Neural-network predictions for real and hypothetical materials (not simulated directly)

ML-r2SCAN run on cubic Ce1 Cs2 H6 (space group Fm-3m, cubic) finished: refr. index = 1.9
ML-r2SCAN+U and HSE06 run on monoclinic Co1 K2 O12 P4 (space group Cc, monoclinic) finished: refr. index = 1.54